Estimated by a model fitted to DFT

formula; functional; remark; work of separation [J m-2]
ScTaO4(110)/YAlO3(001); estimated r²SCAN+rVV10; -; 1.86
HgPo(100)/Bi2OS2(001); estimated r²SCAN+rVV10; this method failed a lab check: work of separation; 0.41
Pd4S(001)/Fe(111); estimated r²SCAN+rVV10; -; 3.85
TaS2(0001)/YB6(111); estimated r²SCAN+rVV10; -; 1.17